Properties predicted by machine learning for possibly hypothetical materials (not simulated directly)

Mg2Au on O-terminated diamond(111) / ML-r2SCAN with HSE06 band edges (remark: this method failed a lab check) / p-type SBH 1.28 eV
SrThP2 in I4_1/amd, phosphorus-on-strontium antisite (P_Sr), at the chemical potential limit most favorable to the defect / ML-r2SCAN+rVV10 with HSE06 band edges (remark: further charges may be stable) / formation energy in the +1 charge state with the Fermi level at the valence band maximum 2.25 eV
hexagonal Ti(10-11) on tetragonal SrHBr(001) / ML-r2SCAN+rVV10 with HSE06 band edges (remark: this method failed a lab check) / p-type SBH 3.87 eV
MgV5Pd6 in Immm / ML-r²SCAN / real part of the dielectric function at 633 nm -3.3